{"formula": "junction between β-(In0.25Ga0.75)2O3 and β-Al0.5In0.5GaO3 on a (001) β-Ga2O3 substrate", "xc": "an ML model of a dielectric-dependent hybrid + SOC", "remark": "this method failed a lab check", "conduction band discontinuity ΔEc (positive if higher in β-Al0.5In0.5GaO3) [eV]": 0.3}
{"formula": "CePuO5", "sg": "P1", "xc": "ML-r2SCAN+rVV10", "shear modulus μ [GPa]": 41}